Estimated by a model fitted to DFT

Formula  Functional  Remark  Result
film of monoclinic Y2Si2O7 (110) on hexagonal BN (0001)  ML-predicted r²SCAN+rVV10  -  ideal work of separation (W_sep) 0.33 J m⁻²
I4/mmm NbGa3(001) on Pm-3m SrTiO3(100)  ML-predicted r²SCAN+rVV10  this method failed a lab check: work of separation  ideal work of separation (W_sep) 2.39 J m⁻²
P6222 NbSi2(0001) on Pm-3m BaMoO3(100)  ML-predicted r²SCAN+rVV10  -  ideal work of separation (W_sep) 2.61 J m⁻²
film of tetragonal Mo5Ge3 (110) on orthorhombic Co2Si (100)  ML-predicted r²SCAN+rVV10  -  ideal work of separation (W_sep) 4.8 J m⁻²
film of cubic AlAs (110) on orthorhombic LaInO3 (110)  ML-predicted r²SCAN+rVV10  -  ideal work of separation (W_sep) 1.54 J m⁻²
Pnma Ca2Ge(001) on Cmc21 K2Se3(010)  ML-predicted r²SCAN+rVV10  -  ideal work of separation (W_sep) 1.46 J m⁻²
film of hcp Os (10-10) on cubic K2Se (110)  ML-predicted r²SCAN+rVV10  this method failed a lab check: work of separation  ideal work of separation (W_sep) 1.17 J m⁻²
film of trigonal CaO2H2 (0001) on tetragonal AuI (001)  ML-predicted r²SCAN+rVV10  -  ideal work of separation (W_sep) 0.2 J m⁻²
Fd-3m NdPt2(110) on Cc Ga2Se3(010)  ML-predicted r²SCAN+rVV10  this method failed a lab check: work of separation  ideal work of separation (W_sep) 1.77 J m⁻²
P-3m1 TiSe2(0001) on P6/mmm ThNi2(10-10)  ML-predicted r²SCAN+rVV10  -  ideal work of separation (W_sep) 2.07 J m⁻²
Be(0001) on Pb-ended PbTiO3(100) (tetragonal perovskite structure)  ML-predicted r²SCAN+rVV10  this method failed a lab check: a work of adhesion's change between two substrates  separation work 0.59 J m⁻²
film of orthorhombic As2O5 (100) on tetragonal Ba2PbO4 (001)  ML-predicted r²SCAN+rVV10  -  ideal work of separation (W_sep) 1.38 J m⁻²